Estimated by a model fitted to DFT

Q: What does ML-DFT-HSE06 give for the Ca-Re pair (Ca_{Si}–Re_{Si}) in α-quartz SiO2?
A: The binding energy of the complex (energy released on pairing) for Ca_{Si}²⁻ + Re_{Si}⁰ -> (Ca_{Si}–Re_{Si})²⁻ is 0.44 eV.

Task: estimate the estimated DFT-HSE06 result for the Cl-N pair (Cl_{C}–N_{i}) in 3C-SiC.
Answer: binding energy of the complex (energy released on pairing) for Cl_{C}²⁺ + N_{i}⁰ -> (Cl_{C}–N_{i})²⁺ 1.82 eV

Q: What does estimated DFT-HSE06 give for B on Mo's site next to N on S's site in 2H-MoS2 (P63/mmc)?
A: The binding energy of the complex (energy released on pairing) for B_{Mo}⁰ + N_{S}⁰ -> (B_{Mo}–N_{S})⁰ is 0.38 eV.

Task: estimate the surrogate DFT-HSE06 result for the C-Mo pair (C_{O}–Mo_{Ga}) in beta-Ga2O3.
Answer: binding energy of the complex (energy released on pairing) for EF at midgap -0.17 eV